Estimates for ideal, clean interfaces

crystal, method, remark, interfacial work of separation [J m⁻²]
Pm-3m TiRe(100) on R-3m RbNdS2(0001), ML-predicted r2SCAN+rVV10, this method failed a lab check: work of separation, 0.48
CuAu(101) on KCl(001) (rock salt structure), ML-predicted r2SCAN+rVV10, this method failed a lab check: a work of adhesion's change between two substrates, 0.39
cubic Nb(110)/cubic SiC2N4(110) interface, ML-predicted r2SCAN+rVV10, this method failed a lab check: work of separation, 1.18
tetragonal RbAlF4(001)/hexagonal CdSe(11-20) interface, ML-predicted r2SCAN+rVV10, -, 0.15
rhombohedral Bi2Te2S(0001)/orthorhombic ZnSb(001) interface, ML-predicted r2SCAN+rVV10, -, 0.25
C2/m NbSb2(001) on Immm Li2PdO2(001), ML-predicted r2SCAN+rVV10, this method failed a lab check: work of separation, 1.3
cubic ErAuSn(110)/cubic LiI(110) interface, ML-predicted r2SCAN+rVV10, -, 0.74
cubic HfC(100)/cubic Ge(100) interface, ML-predicted r2SCAN+rVV10, this method failed a lab check: work of separation, 1.52
orthorhombic HfSi(001)/cubic InTe(111) interface, ML-predicted r2SCAN+rVV10, -, 1.35
cubic NaCl(100)/tetragonal BaSrTi2O6(110) [perovskite (100)] interface, ML-predicted r2SCAN+rVV10, -, 1.11
tetragonal BaNb4O6(001)/hexagonal Tm(0001) interface, ML-predicted r2SCAN+rVV10, -, 2.94
hexagonal Pd2Si(0001)/hexagonal Pt2Si3(0001) interface, ML-predicted r2SCAN+rVV10, -, 3.03
CoAl(110) coating on Si-terminated La2SiO5(010) (X1 oxyorthosilicate type), ML-predicted r2SCAN+rVV10, this method failed a lab check: a work of adhesion's change between two substrates, 0.9
Fd-3m LaPt2(110) on Pm-3m ZrIr3(100), ML-predicted r2SCAN+rVV10, -, 3.68
Fm-3m Co2MnSi(110) on P4/nmm LaOF(001), ML-predicted r2SCAN+rVV10, this method failed a lab check: work of separation, 0.87
rhombohedral ZnPtF6(01-12)/trigonal GeO2(10-10) interface, ML-predicted r2SCAN+rVV10, -, 1.94
cubic Nb3Te(111)/cubic CdF2(111) interface, ML-predicted r2SCAN+rVV10, this method failed a lab check: work of separation, 1.7
tetragonal MoSi2(001)/hexagonal PrBr3(11-20) interface, ML-predicted r2SCAN+rVV10, this method failed a lab check: work of separation, 0.39
cubic Co2MnSi(110)/cubic YPtSb(110) interface, ML-predicted r2SCAN+rVV10, this method failed a lab check: work of separation, 2.56
cubic CoSi2(110)/trigonal Ta2N(0001) interface, ML-predicted r2SCAN+rVV10, -, 5.13
Fm-3m Pt(100) on P-6m2 ZrTe(10-11), ML-predicted r2SCAN+rVV10, -, 4.13
tetragonal Ca4Sb2O(001)/tetragonal ZnGa2S4(100) interface, ML-predicted r2SCAN+rVV10, -, 0.36
K(110) coating on YVO4(100) (zircon type), ML-predicted r2SCAN+rVV10, this method failed a lab check: a work of adhesion's change between two substrates, 0.71
P3121 AlAsO4(0001) on P-3m1 BaMg2Sb2(0001), ML-predicted r2SCAN+rVV10, -, 1.61